Rough figures, taken from calculations and perturbed at random

Crystal  Space group  Case  Theory  Remark  Result
HfO2  Pca21  N in place of one O atom beside an Al_Hf substitution  approximate HSE06  -  binding energy (positive if they attract) (Al_Hf(-1) + N_O(0) → Al_Hf–N_O(-1)) -0.01 eV
wurtzite GaN  -  nearest-neighbor pair of silicon in place of one gallium atom and a C_Ga substitution  approximate HSE06  -  binding energy of the complex formed via C_Ga(+1) + Si_Ga(+1) → C_Ga–Si_Ga(+2) -0.03 eV
diamond cubic Si  Fd-3m  tin replacing a silicon atom beside gallium substituting for silicon  approximate HSE06  -  binding energy (positive if they attract) (Fermi level at the conduction band's bottom) 0.04 eV
monoclinic ZrO2  -  complex of C at an O site and a H interstitial  approximate HSE06  -  binding energy of the neutral pair 3.11 eV
HfZrO4  Pc  first-neighbour pair formed by a single Ti atom replacing Hf and the Y-on-Zr substitution, an ordered alloy  approximate HSE06  -  neutral complex dissociation energy 0.52 eV
theta-Al2O3  -  nitrogen at an oxygen site next to a missing aluminum atom  approximate HSE06  N_O–v_Al(+2) can rearrange into a lower defect; N_O–v_Al can rearrange into a lower defect; the host may rearrange around v_Al(+1)  energy released by the reaction N_O(+1) + v_Al(+1) → N_O–v_Al(+2) 5.68 eV